ML estimates

formula	symmetry	theory	E_vac − E_VBM [eV]
hexagonal Be2B3N7(10-10) surface	P-62m	ML-r2SCAN	5.24
triclinic BeGe2P2(001) surface	P1	ML-r2SCAN+rVV10	5.08